Surrogate-model predictions

- rhombohedral CdCN2 (01-12)/orthorhombic GdAlO3 (100): ML-r²SCAN+rVV10 work of separation per unit area 1.62 J m⁻²
- cubic Yb (110)/hexagonal CrSb (0001): ML-r²SCAN+rVV10 work of separation per unit area 1.88 J m⁻²
- Pm-3m PrB6(111) on Fddd Ag2SeO4(001): ML-r²SCAN+rVV10 (remark: this method failed a lab check: work of separation) work of separation per unit area 2.48 J m⁻²
- P4/mmm MnPd(001) on R-3 Pd20Te7(01-12): ML-r²SCAN+rVV10 work of separation per unit area 3.31 J m⁻²
- cubic NdTe (100)/tetragonal FePt (001): ML-r²SCAN+rVV10 work of separation per unit area 2.45 J m⁻²
- cubic FeCo (110)/trigonal SrMg2Bi2 (0001): ML-r²SCAN+rVV10 (remark: this method failed a lab check: work of separation) work of separation per unit area 1.82 J m⁻²
- hexagonal TaSi2 (0001)/orthorhombic FeAl3Si2 (110): ML-r²SCAN+rVV10 work of separation per unit area 2.96 J m⁻²
- rhombohedral Ga2O3 (0001)/cubic AlSb (111)B: ML-r²SCAN+rVV10 work of separation per unit area 1.82 J m⁻²
- orthorhombic CrB (010)/SnSe (100) [Pnma]: ML-r²SCAN+rVV10 (remark: this method failed a lab check: work of separation) work of separation per unit area 2.05 J m⁻²
- P4/mmm TiAl(001) on Pm-3m NdZn(111): ML-r²SCAN+rVV10 work of separation per unit area 3.19 J m⁻²
- rhombohedral RbTmS2 (10-11)/cubic ThNiSn (110): ML-r²SCAN+rVV10 work of separation per unit area 1.23 J m⁻²
- cubic YNi2 (111)/orthorhombic CuTe (001): ML-r²SCAN+rVV10 work of separation per unit area 2.05 J m⁻²
- cubic Cr (100)/cubic BaF2 (110): ML-r²SCAN+rVV10 (remark: this method failed a lab check: work of separation) work of separation per unit area 0.67 J m⁻²
- P21 HfZrO4(001) [ferroelectric hafnia (100)] on Fm-3m LaN(100): ML-r²SCAN+rVV10 work of separation per unit area 1.76 J m⁻²
- tetragonal Nb4O5 (100)/hexagonal Ru7B3 (11-20): ML-r²SCAN+rVV10 work of separation per unit area 4.79 J m⁻²
- cubic YB6 (110)/cubic Rb2PtCl6 (110): ML-r²SCAN+rVV10 (remark: this method failed a lab check: work of separation) work of separation per unit area 0.76 J m⁻²
- hexagonal Er (10-10)/trigonal Ba3MgNb2O9 (01-11): ML-r²SCAN+rVV10 (remark: this method failed a lab check: work of separation) work of separation per unit area 2.72 J m⁻²
- cubic FeCo (110)/orthorhombic FeAl6 (001): ML-r²SCAN+rVV10 work of separation per unit area 4.1 J m⁻²
- Fd-3m Bi2Ir2O7(111) on I41/amd YVO4(100): ML-r²SCAN+rVV10 (remark: this method failed a lab check: work of separation) work of separation per unit area 1.46 J m⁻²
- Pm-3m PaIr3(110) on Pm-3m ThRh3(100): ML-r²SCAN+rVV10 work of separation per unit area 5.1 J m⁻²
- monoclinic CoGe (001)/orthorhombic Ir3Si4 (100): ML-r²SCAN+rVV10 work of separation per unit area 3.86 J m⁻²
- cubic PdAs2 (100)/cubic V (100): ML-r²SCAN+rVV10 work of separation per unit area 3.95 J m⁻²
- rhombohedral PtCoO2 (11-20)/hexagonal Re (10-10): ML-r²SCAN+rVV10 work of separation per unit area 3.45 J m⁻²
- orthorhombic CrB (010)/tetragonal Ti4O5 (001): ML-r²SCAN+rVV10 work of separation per unit area 2.98 J m⁻²